{"formula": "CuIn3P2S2", "sg": "Pmm2, No. 25", "case": "magnesium at the indium position, at the allowed chemical potentials that minimize its formation energy", "xc": "ML-r2SCAN with HSE06 band edges", "remark": "further charges may be stable", "formation energy (EF = Eg/2) [eV]": 1.03}
{"formula": "CdHg2MgSe4", "sg": "I-42m, No. 121", "case": "sodium at an interstitial site", "xc": "an ML model of the study of a defect (r2SCAN+rVV10, against HSE06's band edges)", "remark": "further charges may be stable", "defect formation energy E_f (EF at midgap, most favorable chemical potentials) [eV]": 0.18}
{"formula": "sinoite (N2OSi2)", "case": "hydrogen at an interstitial site", "xc": "an ML model of the study of a defect (r2SCAN, against HSE06's band edges)", "remark": "further charges may be stable", "defect formation energy E_f (EF at midgap, most favorable chemical potentials) [eV]": 2.11}
{"formula": "Mo3NaO10Rb", "sg": "Pnma, No. 62", "case": "rubidium vacancy, at the allowed chemical potentials that minimize its formation energy", "xc": "ML-r2SCAN with HSE06 band edges", "remark": "further charges may be stable", "formation energy (EF = Eg/2) [eV]": 1.34}
{"formula": "GaO4Ta", "sg": "Pnc2, No. 30", "case": "vanadium at the gallium position", "xc": "an ML model of the study of a defect (r2SCAN, against HSE06's band edges)", "remark": "further charges may be stable", "defect formation energy E_f (EF at midgap, most favorable chemical potentials) [eV]": -0.11}
{"formula": "TlF3", "sg": "R-3c", "case": "Hg on Tl's site, in the growth that favours it most", "xc": "ML-r2SCAN with HSE06 band edges", "remark": "further charges may be stable", "formation energy (EF = Eg/2) [eV]": 1.26}
{"formula": "BaSe2", "sg": "C2/c", "case": "H on Se's site, in the growth that favours it most", "xc": "ML-r2SCAN+rVV10 with HSE06 band edges", "remark": "further charges may be stable", "formation energy (EF = Eg/2) [eV]": 1.81}
{"formula": "As3Ba5FO12", "sg": "Pcca, No. 54", "case": "oxygen vacancy, at the allowed chemical potentials that minimize its formation energy", "xc": "ML-r2SCAN with HSE06 band edges", "remark": "further charges may be stable", "formation energy (EF = Eg/2) [eV]": 0.50}
{"formula": "AlGaP2", "sg": "P-4m2, No. 115", "case": "magnesium at the aluminum position", "xc": "an ML model of the study of a defect (r2SCAN, against HSE06's band edges)", "remark": "further charges may be stable", "defect formation energy E_f (EF at midgap, most favorable chemical potentials) [eV]": 0.58}
{"formula": "PRhSb", "sg": "P2_1/c, No. 14", "case": "nitrogen at the phosphorus position, at the allowed chemical potentials that minimize its formation energy", "xc": "ML-r2SCAN with HSE06 band edges", "remark": "further charges may be stable", "formation energy (EF = Eg/2) [eV]": 3.18}
{"formula": "CdZn4Se4S", "sg": "Imm2", "case": "Ru on S's site", "xc": "an ML model of the study of a defect (r2SCAN, against HSE06's band edges, with one trapped carrier's self-interaction removed)", "remark": "further charges may be stable", "defect formation energy E_f (EF at midgap, most favorable chemical potentials) [eV]": 2.73}
{"formula": "BaBi2O6", "sg": "P-31m", "case": "Pb on Ba's site", "xc": "an ML model of the study of a defect (r2SCAN, against HSE06's band edges)", "remark": "further charges may be stable", "defect formation energy E_f (EF at midgap, most favorable chemical potentials) [eV]": 1.31}